Surrogate-model predictions

We ran surrogate r2SCAN+rVV10 on a Pm-3m HoRh(100)/R-3m BaTiF6(01-12) junction (remark: this method failed a lab check: work of separation) and found that its W_sep is 1.5 J m⁻².
We ran surrogate r2SCAN+rVV10 on Pm-3m FeNi3(111) on Fm-3m Co(100) and found that its W_sep is 4.6 J m⁻².
When P-6m2 WC(11-20) on Fm-3m PrH2(111) is calculated with surrogate r2SCAN+rVV10, the W_sep is 2.7 J m⁻².
When the interface between Al(111) and B-terminated CuAl2-structured W2B(001) is calculated with surrogate r2SCAN+rVV10 (remark: this method has passed no lab check, and failed one on pairs that react), the W_sep is 3 J m⁻².
We ran surrogate r2SCAN+rVV10 on Fd-3m ZrW2(100) on P63/mmc Ti3AlC2(0001) and found that its W_sep is 4.2 J m⁻².
We ran surrogate r2SCAN+rVV10 on a Cm ScAl3N4(010) [wurtzite (11-20)]/C2/c Ta2O5(100) junction and found that its W_sep is 2.7 J m⁻².
When an I41/amd TbPO4(100)/P-3m1 PtS2(0001) junction is calculated with surrogate r2SCAN+rVV10, the W_sep is 0.4 J m⁻².
We ran surrogate r2SCAN+rVV10 on Pm-3m LaZn(111) on P6/mmm YCu5(11-21) and found that its W_sep is 2.5 J m⁻².
When R-3m LiPb(01-12) on F-43m TaRuSb(110) is calculated with surrogate r2SCAN+rVV10 (remark: this method failed a lab check: work of separation), the W_sep is 1.8 J m⁻².
When a Fm-3m NbC(100)/P63/mmc ZrNi3(10-10) junction is calculated with surrogate r2SCAN+rVV10, the W_sep is 3.1 J m⁻².
When a R-3m Ti8C5(0001)/P63/mmc V2GaC(0001) junction is calculated with surrogate r2SCAN+rVV10, the W_sep is 6.3 J m⁻².
We ran surrogate r2SCAN+rVV10 on a Pm-3m LuMg(111)/P63/mmc Nb2GaC(0001) junction and found that its W_sep is 3.2 J m⁻².
When Pm-3m ScPt3(100) on Fm-3m CdF2(110) is calculated with surrogate r2SCAN+rVV10 (remark: this method failed a lab check: work of separation), the W_sep is 2 J m⁻².
When an I41/amd WB(001)/Fm-3m LiF(100) junction is calculated with surrogate r2SCAN+rVV10 (remark: this method failed a lab check: work of separation), the W_sep is 0.3 J m⁻².
When the interface between Sn(100) and pseudobrookite-structured Ta3N5(110) is calculated with surrogate r2SCAN+rVV10 (remark: this method failed its lab check), the W_sep is 0.9 J m⁻².
When a P63/mmc Ru(10-10)/P-31m BaSb2O6(10-12) junction is calculated with surrogate r2SCAN+rVV10 (remark: this method failed a lab check: work of separation), the W_sep is 1.9 J m⁻².
We ran surrogate r2SCAN+rVV10 on Sr(001) on MgF2(100) (rutile structure) (remark: this method failed a lab check: a work of adhesion's change between two substrates) and found that its W_sep is 0.4 J m⁻².
When a Fm-3m SrF2(110)/P-4m2 InGaAs2(100) [zincblende (110)] junction is calculated with surrogate r2SCAN+rVV10, the W_sep is 0.7 J m⁻².
We ran surrogate r2SCAN+rVV10 on a P-3m1 CaMg2Sb2(0001)/Immm Li2PdO2(001) junction and found that its W_sep is 0.8 J m⁻².
We ran surrogate r2SCAN+rVV10 on a Fm-3m AcH2(110)/Fm-3m Au(110) junction and found that its W_sep is 2.2 J m⁻².
When a Pbam Ca2SnO4(010)/P-3m1 MgBr2(0001) junction is calculated with surrogate r2SCAN+rVV10, the W_sep is 0.3 J m⁻².
When a Fm-3m PtSn2(111)/P4/mmm CuAu(110) junction is calculated with surrogate r2SCAN+rVV10, the W_sep is 1.8 J m⁻².
We ran surrogate r2SCAN+rVV10 on Fm-3m HgF2(111) on P63mc CdSe(11-20) and found that its W_sep is 0.8 J m⁻².
We ran surrogate r2SCAN+rVV10 on Fm-3m Ag(110) on Im-3m Nb(100) and found that its W_sep is 3.1 J m⁻².